Surrogate-model predictions

rock-salt MgO, nearest-neighbour pair of one As atom in place of a host Mg atom and the O monovacancy by surrogate HSE06 -> fixed-charge binding energy (q = -2) 1.6 eV
zircon, ZrSiO4, substitutional Ca on the Si site and the Hf_Zr substitutional defect side by side by ML-estimated HSE06 -> pair binding energy at total charge -2 0.2 eV
hexagonal La2O3, Re on La's site next to Sb on La's site by surrogate HSE06 -> binding energy of the complex formed via Re_La(-1) + Sb_La(-2) → Re_La–Sb_La(-3) 0.64 eV
ZnTe (space group F-43m), Y at a Zn site next to interstitial H by estimated HSE06 -> energy lowering upon pairing, Y_Zn(+1) + H_i(-1) → Y_Zn–H_i(0) 0.73 eV